Crystal	Symmetry	Method	Heat of formation with spin-orbit effects included [eV per atom]
Fe9CoSb2	P4/mmm, no. 123	ML-r2SCAN meta-GGA	0.09
ScAuLa3	C2/m, no. 12	ML-r2SCAN meta-GGA	-0.36
In2PtTe5	P-3, no. 147	ML-r2SCAN+rVV10	-0.33
In8Ge2Bi	C2/m	ML-r2SCAN meta-GGA	0.08